Predictions of a model fitted to DFT for known or invented materials (not simulated directly):

ML-r²SCAN+rVV10 with HSE06 band edges gives In2Ge2O7(010) on top of MgCN2(01-12) a VBM of In2Ge2O7 relative to MgCN2 of -1.70 eV.